Estimated by a model fitted to DFT

Compound; Functional; Remark; Ideal work of separation [J m-2]
Bi(0001) on LiTaO3(11−20) (lithium niobate structure); ML-r²SCAN+rVV10; this method failed a lab check: a work of adhesion's change between two substrates; 0.34
tetragonal AgLaOS(102) covered by tetragonal PbClF(001); ML-r²SCAN+rVV10; -; 0.7
orthorhombic ZnGeN2(010) covered by TiO2(101) (I41/amd); ML-r²SCAN+rVV10; -; 1.09
orthorhombic Cd2GeAs4(100) covered by orthorhombic Y4C5(010); ML-r²SCAN+rVV10; this method failed a lab check: work of separation; 1.8